# Machine-learning estimates for materials that may not exist

Calculations on Ga₀.₆₄Sn₀.₃₆O₁.₆₈ glass with ML-r2SCAN meta-GGA (remark: a learned potential made the glass) yield a total dielectric constant (electronic + ionic) of 13.
With ML-r2SCAN+rVV10, we obtain for bilayer TiCl3 (group 151) (remark: this method failed a lab check) a W_sep of 0.19 J m-2.